ML-r2SCAN with hybrid band edges predicts that amorphous La0.8Ba0.2O1.4 on Ge (remark: a learned potential made the glass; this method failed a lab check) has an electron barrier of 2.49 eV.
ML-r2SCAN with hybrid band edges predicts that amorphous Ga0.6P0.4O1.9 on SiGe (remark: a learned potential made the glass; this method failed a lab check) has an electron barrier of 1.57 eV.
ML-r2SCAN with hybrid band edges gives the Hf0.8Al0.2S1.9–GaN interface (remark: a learned potential made the glass; this method failed a lab check) an electron barrier of 1.06 eV.
ML-r2SCAN with hybrid band edges predicts that the Hf0.9Ti0.1O2–InP interface (remark: a learned potential made the glass; this method failed a lab check) has an electron barrier of 2.27 eV.
ML-r2SCAN with hybrid band edges predicts that the AlBO3–GaN interface (remark: a learned potential made the glass; this method failed a lab check) has an electron barrier of 3.80 eV.
ML-r2SCAN with hybrid band edges predicts that the P0.7Lu0.3O2.2–GaN interface (remark: a learned potential made the glass; this method failed a lab check) has an electron barrier of 4.24 eV.
ML-r2SCAN with hybrid band edges predicts that amorphous B0.6Cr0.4O1.5 on monolayer WS2 (remark: a learned potential made the glass; this method failed a lab check) has an electron barrier of 1.04 eV.
ML-r2SCAN with hybrid band edges gives the Mg0.6Hf0.4O1.4–4H-SiC interface (remark: a learned potential made the glass; this method failed a lab check) an electron barrier of 0.53 eV.
ML-r2SCAN with hybrid band edges predicts that the Ti0.7Nb0.3O1.31N0.56–GaN interface (remark: a learned potential made the glass; this method failed a lab check) has an electron barrier of 0.09 eV.
ML-r2SCAN with hybrid band edges gives the Nb0.7Si0.3O1.43N0.61–SiGe interface (remark: a learned potential made the glass; this method failed a lab check) an electron barrier of 0.42 eV.
ML-r2SCAN with hybrid band edges predicts that amorphous Hf0.7Sc0.3O1.85 on GaSb (remark: a learned potential made the glass; this method failed a lab check) has an electron barrier of 2.32 eV.
ML-r2SCAN with hybrid band edges predicts that the Ti0.9Y0.1O1.95–GaN interface (remark: a learned potential made the glass; this method failed a lab check) has an electron barrier of 0.66 eV.
ML-r2SCAN with hybrid band edges gives the Si0.9Mg0.1O1.9–InGaAs2 interface (remark: a learned potential made the glass; this method failed a lab check) an electron barrier of 4.48 eV.
ML-r2SCAN with hybrid band edges predicts that the YO1.29N0.14–GaN interface (remark: a learned potential made the glass; this method failed a lab check) has an electron barrier of 1.22 eV.
ML-r2SCAN with hybrid band edges gives the Ca0.7P0.3O1.45–4H-SiC interface (remark: a learned potential made the glass; this method failed a lab check) an electron barrier of 1.14 eV.
ML-r2SCAN with hybrid band edges predicts that the Sc0.6Al0.4O1.5–WSe2 monolayer interface (remark: a learned potential made the glass; this method failed a lab check) has an electron barrier of 1.91 eV.
ML-r2SCAN with hybrid band edges gives the Si0.6In0.4O1.8–GaN interface (remark: a learned potential made the glass; this method failed a lab check) an electron barrier of 0.71 eV.
ML-r2SCAN with hybrid band edges predicts that the Ti0.9Al0.1N1.3–Ge interface (remark: a learned potential made the glass; this method failed a lab check) has an electron barrier of 0.64 eV.
ML-r2SCAN with hybrid band edges predicts that the Sc0.7Zn0.3O1.16N0.13–4H-SiC interface (remark: a learned potential made the glass; this method failed a lab check) has an electron barrier of 0.06 eV.
ML-r2SCAN with hybrid band edges gives the RaZrO3–4H-SiC interface (remark: a learned potential made the glass; this method failed a lab check) an electron barrier of 0.15 eV.
ML-r2SCAN with hybrid band edges gives the SiO1.71N0.19–GaSb interface (remark: a learned potential made the glass; this method failed a lab check) an electron barrier of 3.75 eV.
ML-r2SCAN with hybrid band edges predicts that amorphous Tm0.9Hf0.1O1.55 on 4H-SiC (remark: a learned potential made the glass; this method failed a lab check; 4f levels left out) has an electron barrier of 0.07 eV.
ML-r2SCAN with hybrid band edges predicts that the Al0.8P0.2O1.5–GaN interface (remark: a learned potential made the glass; this method failed a lab check) has an electron barrier of 3.28 eV.
ML-r2SCAN with hybrid band edges predicts that the La0.6Ta0.4O1.9–Si interface (remark: a learned potential made the glass; this method failed a lab check) has an electron barrier of 1.65 eV.